Estimates, from a fitted model

For each compound: ML-estimated melting temperature T_m [kelvins]; ML-estimated volume per atom [Å³]; ML-estimated bulk modulus [GPa]; ML-estimated thermal conductivity [W/(cm K)]
SiH4 104, 13.8, 3.5, 0.069
CaCd3F8 1323, 13.1, 90, 0.020
Ca2O6RhV 1850, 11.2, 160, 0.032
Cd2F17PPt2 678, 13.7, 27, 0.011
Li17Mg4 [F-43m] 494, 22, 15, 0.70
Fe3GeS3Te 1183, 18.3, 55, 0.019
O4ReSn 1708, 11.5, 210, 0.10
CdCl4Li2 774, 22, 29, 0.013
Cr2Hf2O7 2606, 10.8, 210, 0.041
CaFI [#129] 1135, 25, 24, 0.023
Au2O2S 807, 16.6, 43, 0.024
FeMo 1797, 13.2, 250, 0.17
O3ScYb 2579, 12.0, 180, 0.043
I2O2W 875, 25, 32, 0.018
Sr2H5Cl [P21/c] 1102, 14.7, 35, 0.024
Ag2BaO2 1410, 18.5, 67, 0.011